Estimates, from a fitted model

Each compound, then its ML-estimated forbidden gap [eV]
YS4Ag5 = 1.39
Ta0.3As2.7IrO3 = 1.94
CdB12As2S6I18F12 = 2.39
Ba8B12Fe10O41 = 2.36
HgGeN2 = 1.65
Sr2ZnO2Pb2Se2 = 1.62
TiIn1.5Fe0.5O5 = 2.54
Nb0.9Ta0.1O2 = 0.46
ZnErCsS3 = 3.33
Cs2Sr3P4O14 [P212121] = 6.62
HgGdRbS3 [Cmcm] = 3.08
Pb0.71Ag0.29Se = 0.32
Tb1.2Gd2.8GaSbS9 = 2.11
AgSn0.35Bi0.65Se2 [Fm-3m] = 0.49
Si0.05Ge0.95 = 0.77
Cs0.8Rb0.2MnC3N3 = 3.04
Na2CdSn0.8Ge0.2S2Se2 = 2.31
SmTlSb2O8 = 2.81
K3Si0.2Ge0.8Te3 = 1.84
BiS0.55Te0.45I = 0.84
Rb3Ta2Te11As = 0.82
Zn3P1.7Ge0.3 = 1.31
EuS4Y2 = 1.89
Na0.96Li0.04NbO3 = 3.48
Rb2V0.12Nb1.88P2Se11 = 1.49
Dy2CCoO6 = 3.27
K3Te4Sb = 1.19
CsTl0.9O2.25Cl0.75 [Fm-3m] = 3.26
Tb0.1Bi0.9VO4 [I41/amd] = 2.72
La2Li0.46Cu0.54O4 [Cmmm] = 1.99
Os2Sr2O7 = 0.22
Zn0.95Co0.05OP0.08 = 3.23